Estimated by a model fitted to DFT

Within estimated HSE06, the P-Al pair (P_O–Al_Hf) in ferroelectric orthorhombic HfO2 is found to have an association energy (energy cost of separating the pair) for Al_Hf^{-} + P_O^{7+} ⇌ (Al_Hf-P_O)^{6+} of 3.49 eV.

P on C's site next to interstitial Ni in 4H-SiC in P63mc was studied in ML-HSE06, where its association energy (energy cost of separating the pair) for P_C^{+} + Ni_i^{-} ⇌ (P_C-Ni_i)^{0} equals 0.7 eV.